ML-r2SCAN+rVV10 predicts that non-crystalline Ge–Sb–Te–Se (6 at.% Ge, 9 at.% Sb, 21 at.% Te and 64 at.% Se) (remark: a learned potential made the glass) has an elastic modulus (E) of 16.1 GPa.
ML-r2SCAN meta-GGA predicts that amorphous Si89Sc11 oxynitride with 17% N (remark: a learned potential made the glass) has a formation energy per atom of -2.60 eV per atom.